This document contains no calculations or measurements, only machine-learned estimates of what each named method would give. Some random noise has been added.

Note on Be on Ge's site next to F on Ge's site in diamond-cubic Ge (Fd-3m): association energy (neutral pair from neutral constituents, positive means attraction) with ML-HSE06 is about 1.2 eV.
If ML-HSE06 is used for Bi on Ge's site next to Nb on Si's site in zinc-blende SiGe (F-43m, an ordered alloy), the resulting E_bind (neutral pair from neutral constituents, > 0 is attractive) is 1.7 eV.
The table lists the ML-HSE06 interstitial trapping energy for the vacancy-centred S3V cluster in diamond cubic Si (Fd-3m) after capturing a single scandium interstitial (remark: all defects neutral) as 2.6 eV.
Note that the ML-HSE06 pairing energy (neutral defects, isolated defects minus complex) for the complex formed by Ag at a substitutional site and Ga at a substitutional site (Ag_Si–Ga_Si) in silicon-I is about 0.5 eV.
ML-HSE06 puts the interstitial detachment energy (cost of moving the added interstitial far from the cluster, all species neutral) for tantalum at an interstitial site attached to a dopant-vacancy complex of composition Te4V in diamond-cubic Ge at about 1.7 eV.
In the case of the Cd_Si–Sc_i center in Si, the pairing energy for neutral defects (positive means attraction) from ML-HSE06 is 2.5 eV.
In the ML-HSE06 description of substitutional Si paired with substitutional Mg in Ge (germanium), the binding energy (positive if they attract) (between neutral defects) is about 0.4 eV.
System: the complex formed when interstitial boron joins a cluster of two S substituted next to a vacancy in diamond cubic Si (Fd-3m); functional: ML-HSE06; neutral-interstitial binding energy: 3.4 eV.
Our ML-HSE06 estimate of the total complex binding energy (summed formation energies of the neutral constituents minus that of the neutral cluster) for a cluster of two N and one In substituted next to a vacancy in diamond cubic Si (Fd3̄m, #227) is about 6.46 eV.
For a palladium interstitial defect paired with a substitutional cobalt impurity in Ge, the E_bind (positive if bound) for neutral pair from neutral constituents expected from ML-HSE06 is 1.4 eV.
The predicted Eb for neutral defects (> 0 is attractive) for Sn on Ge's site next to interstitial Au in zinc-blende SiGe (F-43m, an ordered alloy), using ML-HSE06, is about 0.3 eV.
